Calculated results with some random noise added

monoclinic HfO2 (P21/c), S on O's site next to interstitial F; approximate HSE06 hybrid DFT (remark: S_O–F_i(+3) can rearrange into a lower defect; S_O–F_i can rearrange into a lower defect; the host may rearrange around S_O–F_i(+3)); E_CBM - E(3+/2+) 4.54 eV
h-BN (P63/mmc, #194), C-N pair (C_B–N_B); approximate HSE06 hybrid DFT (remark: some electrons of C_B–N_B(-2) may be the host's own); E_CBM - E(-/2-) 0.53 eV
diamond cubic Si (Fd-3m), Te on Si's site next to interstitial O; approximate HSE06 hybrid DFT; E_CBM - E(2+/+) 0.06 eV
A-type La2O3, F-N pair (F_O–N_O); approximate HSE06 hybrid DFT; E_CBM - E(0/2-) 0.6 eV
4H-SiC (P63mc, #186), Cl-H pair (Cl_C–H_i); approximate HSE06 hybrid DFT; E_CBM - E(2+/+) 0.49 eV
α-quartz GeO2 (P3121), Al on Ge's site next to Al on Ge's site; approximate HSE06 hybrid DFT (remark: the host may rearrange around Al_Ge–Al_Ge(+1); a lower state of Al_Ge–Al_Ge(+1) may be missing); E_CBM - E(+/-) 4.19 eV
β-Si3N4 (P63/m, #176), C-Ge pair (C_N–Ge_Si); approximate HSE06 hybrid DFT; E_CBM - E(+/0) 4.17 eV